Compound	Space group	Functional	Result
NbRhBi5	Cmcm	ML-r2SCAN+rVV10	real part of the dielectric constant at a wavelength of 633 nm 2.7
K3Mg2F7	C2	ML-r2SCAN+U shifted to the HSE06 gap	theoretical maximum power conversion efficiency of a 0.5 μm thick solar cell from direct absorption 0.0 %
PtZrSb2	R-3m	ML-r2SCAN	R(550 nm) 51.9 %
Hf12GaSiGe4	P-62m	ML-r2SCAN	elastic stiffness C11 257 GPa
CoIr5	P-62m	ML-r2SCAN	Fermi-level DOS including spin-orbit effects 0.94 per eV per atom
C3H4AlO5	Pc	ML-r2SCAN+U+rVV10 shifted to the HSE06 gap	α at 589 nm (direct transitions only) 0.0 per μm
Al2WN4	Pmn21	ML-r2SCAN+rVV10	mass density 5.90 g/cm^3
RaNiO2	R-3m	ML-GW (G0W0@r2SCAN)	predicted band gap in the presence of spin-orbit coupling 2.33 eV
rhombohedral InSe(0001)/cubic Si(100)	-	ML-r2SCAN+rVV10	interface dipole 0.33 eV
Al3V3P6Br8O16	P-1	ML-r2SCAN+U	F_vib including zero-point energy at 50 K 76.5 meV per atom
(1 0 1)-oriented SrIrPdZnSn surface	P4/nmm	ML-r2SCAN	scalar surface stress ½ Tr f (positive if tensile) 0.82 N/m
GaSiO3	P-31m	ML-r2SCAN	Fröhlich coupling constant α for electrons 1.40